A lanthanum-for-barium substitution (La_Ba) in BaAl2O(BO3)2 (R32, no. 155) (at the allowed chemical potentials that minimize its formation energy) was studied in ML-r2SCAN with HSE06 band edges (remark: further charges may be stable), where its formation energy with Fermi level in mid gap equals 0.1 eV.
Within ML-r2SCAN+rVV10 with HSE06 band edges, a tellurium-on-mercury antisite (Te_Hg) in ordered Hg0.25Zn0.75Te (I-42m, no. 121) (at the allowed chemical potentials that minimize its formation energy) (remark: further charges may be stable) is found to have a formation energy with Fermi level in mid gap of 1.6 eV.
A tin-for-indium substitution (Sn_In) in InGa3S5 (P21, no. 4) (at the allowed chemical potentials that minimize its formation energy) was studied in ML-r2SCAN with HSE06 band edges (remark: further charges may be stable), where its formation energy with Fermi level in mid gap equals 0.5 eV.
Within ML-r2SCAN+rVV10 with HSE06 band edges, a phosphorus-for-sulfur substitution (P_S) in Cd3GeS4 (P-1, no. 2) (at the allowed chemical potentials that minimize its formation energy) (remark: further charges may be stable) is found to have a formation energy with Fermi level in mid gap of 0.7 eV.
Ra vacancy in RaAgSb (P63/mmc) (in the growth that favours it most) was studied in ML-r2SCAN+rVV10 with HSE06 band edges (remark: further charges may be stable), where its formation energy with Fermi level in mid gap equals 0.8 eV.
Hydrogen in an interstitial position (H_i) in La2OSeF2 (R-3m, no. 166) (at the allowed chemical potentials that minimize its formation energy) was studied in ML-r2SCAN with HSE06 band edges (remark: further charges may be stable), where its formation energy with Fermi level in mid gap equals 1.3 eV.
A selenium vacancy defect (v_Se) in Li2Ga9AgP6Se6 (P-4m2, no. 115) (at the allowed chemical potentials that minimize its formation energy) was studied in ML-r2SCAN+rVV10 with HSE06 band edges (remark: further charges may be stable), where its formation energy with Fermi level in mid gap equals 1.5 eV.
An erbium-for-holmium substitution (Er_Ho) in KHo3Ge2O8F2 (C2/c, no. 15) (at the allowed chemical potentials that minimize its formation energy) was studied in ML-r2SCAN with HSE06 band edges (remark: further charges may be stable), where its formation energy with Fermi level in mid gap equals -0.1 eV.
An antimony-for-magnesium substitution (Sb_Mg) in ordered Mg0.5Cd0.5Te0.25Se0.75 (C2, no. 5) (at the allowed chemical potentials that minimize its formation energy) was studied in ML-r2SCAN+rVV10 with HSE06 band edges (remark: further charges may be stable), where its formation energy with Fermi level in mid gap equals 1.0 eV.
Within ML-r2SCAN with HSE06 band edges, a tungsten-for-antimony substitution (W_Sb) in half-Heusler DyPtSb (at the allowed chemical potentials that minimize its formation energy) (remark: further charges may be stable) is found to have a formation energy with Fermi level in mid gap of 3.2 eV.
Within ML-r2SCAN with HSE06 band edges, Co on Zn's site in ZnTa2O6 (P42/mnm) (in the growth that favours it most) (remark: further charges may be stable) is found to have a formation energy with Fermi level in mid gap of -0.1 eV.
Within ML-r2SCAN+rVV10 with HSE06 band edges, P vacancy in Mg2Si2As3P (C2) (in the growth that favours it most) (remark: further charges may be stable) is found to have a formation energy with Fermi level in mid gap of 2.7 eV.
Within ML-r2SCAN with HSE06 band edges, a barium vacancy defect (v_Ba) in BaY2O4 (P21/m, no. 11) (at the allowed chemical potentials that minimize its formation energy) (remark: further charges may be stable) is found to have a formation energy with Fermi level in mid gap of 0.6 eV.
Interstitial Cu in TlPb2LaSnSe5 (R3m) was studied in an ML model of the study of a defect (r2SCAN+rVV10, against HSE06's band edges) (remark: further charges may be stable), where its defect's formation energy in mid-gap, under the growth that favours it equals 0.7 eV.
A selenium vacancy defect (v_Se) in Cu2InBSe4 (I-42m, no. 121) (at the allowed chemical potentials that minimize its formation energy) was studied in ML-r2SCAN with HSE06 band edges (remark: further charges may be stable), where its formation energy with Fermi level in mid gap equals 1.6 eV.
Li on Sr's site in Sr3SnO4 (Pmn21) was studied in an ML model of the study of a defect (r2SCAN, against HSE06's band edges, with one trapped carrier's self-interaction removed) (remark: further charges may be stable), where its defect's formation energy in mid-gap, under the growth that favours it equals 0.6 eV.
An antimony-for-selenium substitution (Sb_Se) in NiIn2Se4 (P1, no. 1) (at the allowed chemical potentials that minimize its formation energy) was studied in ML-r2SCAN+rVV10 with HSE06 band edges (remark: further charges may be stable), where its formation energy with Fermi level in mid gap equals 1.3 eV.
A germanium-for-tellurium substitution (Ge_Te) in AgInTeSe (Cc, no. 9) (at the allowed chemical potentials that minimize its formation energy) was studied in ML-r2SCAN+rVV10 with HSE06 band edges (remark: further charges may be stable), where its formation energy with Fermi level in mid gap equals 1.9 eV.
Within ML-r2SCAN with HSE06 band edges, Tb on Y's site in Y2ZnS4 (Pnma) (in the growth that favours it most) (remark: further charges may be stable) is found to have a formation energy with Fermi level in mid gap of 0.1 eV.
Within ML-r2SCAN with HSE06 band edges, hydrogen in an interstitial position (H_i) in paralstonite Ba0.5Ca0.5CO3 (at the allowed chemical potentials that minimize its formation energy) (remark: further charges may be stable) is found to have a formation energy with Fermi level in mid gap of 1.9 eV.
Within an ML model of the study of a defect (r2SCAN+rVV10, against HSE06's band edges), a copper-for-magnesium substitution (Cu_Mg) in Mg2CdSeS2 (Cmc21, no. 36) (remark: further charges may be stable) is found to have a defect's formation energy in mid-gap, under the growth that favours it of 0.6 eV.
Within ML-r2SCAN+rVV10 with HSE06 band edges, Mg on La's site in TlPb2LaSnSe4S (R3m) (in the growth that favours it most) (remark: further charges may be stable) is found to have a formation energy with Fermi level in mid gap of 0.4 eV.
Er on Ag's site in MgAg2Mo4S8 (P-42m) (in the growth that favours it most) was studied in ML-r2SCAN+rVV10 with HSE06 band edges (remark: further charges may be stable), where its formation energy with Fermi level in mid gap equals 2.9 eV.
Ge on Se's site in GeSe2 (P21/c) (in the growth that favours it most) was studied in ML-r2SCAN+rVV10 with HSE06 band edges (remark: further charges may be stable), where its formation energy with Fermi level in mid gap equals 1.3 eV.
A fluorine-for-oxygen substitution (F_O) in SrO (Fm-3m, no. 225) (at the allowed chemical potentials that minimize its formation energy) was studied in ML-r2SCAN with HSE06 band edges (remark: further charges may be stable), where its formation energy with Fermi level in mid gap equals -1.2 eV.
Within ML-r2SCAN with HSE06 band edges, N on Se's site in CuBSeS (Cc) (in the growth that favours it most) (remark: further charges may be stable) is found to have a formation energy with Fermi level in mid gap of 2.2 eV.
Within ML-r2SCAN with HSE06 band edges, a lithium-on-gallium antisite (Li_Ga) in LiGaO2 (Cm, no. 8) (at the allowed chemical potentials that minimize its formation energy) (remark: further charges may be stable) is found to have a formation energy with Fermi level in mid gap of 2.4 eV.
Within ML-r2SCAN with HSE06 band edges, a manganese-for-platinum substitution (Mn_Pt) in PtS (P42/m, no. 84) (at the allowed chemical potentials that minimize its formation energy) (remark: further charges may be stable) is found to have a formation energy with Fermi level in mid gap of 0.2 eV.
A lithium-on-calcium antisite (Li_Ca) in LiCaAs (P-6m2, no. 187) (at the allowed chemical potentials that minimize its formation energy) was studied in ML-r2SCAN+rVV10 with HSE06 band edges (remark: further charges may be stable), where its formation energy with Fermi level in mid gap equals 0.6 eV.
Within ML-r2SCAN+rVV10 with HSE06 band edges, Ba on Cs's site in CsOH·3H2O (P21/c) (in the growth that favours it most) (remark: further charges may be stable) is found to have a formation energy with Fermi level in mid gap of 0.8 eV.
Within ML-r2SCAN with HSE06 band edges, Cd on Zn's site in Ba2ZnO3 (C2/c) (in the growth that favours it most) (remark: further charges may be stable) is found to have a formation energy with Fermi level in mid gap of 0.4 eV.
Within an ML model of the study of a defect (r2SCAN+rVV10, against HSE06's band edges), a nitrogen-for-phosphorus substitution (N_P) in CuP15 (P-1, no. 2) (remark: further charges may be stable) is found to have a defect's formation energy in mid-gap, under the growth that favours it of 1.3 eV.